Machine-learning estimates, not calculations

{"formula": "m-HfO2", "case": "complex of Mg incorporated on the Hf sublattice and Re incorporated on the Hf sublattice", "xc": "estimated DFT-HSE06", "remark": "shallow levels aren't counted", "(-2/-3) level relative to the valence band maximum [eV]": 5.28}
{"formula": "monoclinic indium gallium zinc oxide InGaZnO4", "sg": "P2/m, No. 10", "case": "complex of Ca incorporated on the In sublattice and interstitial F, alloy with ordered site occupancy", "xc": "ML-predicted DFT-HSE06", "remark": "shallow levels aren't counted", "(0/-1) level relative to the valence band maximum [eV]": 0.91}
{"formula": "β-Ga2O3", "sg": "C2/m, No. 12", "case": "complex of Lu incorporated on the Ga sublattice and Ta incorporated on the Ga sublattice", "xc": "ML-estimated DFT-HSE06", "remark": "shallow levels aren't counted", "(+1/0) level relative to the valence band maximum [eV]": 3.81}
{"formula": "tetragonal SrTiO3", "sg": "I4/mcm", "case": "Ga on Sr's site next to Ti on Sr's site", "xc": "ML-predicted DFT-HSE06", "remark": "shallow levels aren't counted", "(+3/+2) level relative to the valence band maximum [eV]": 2.78}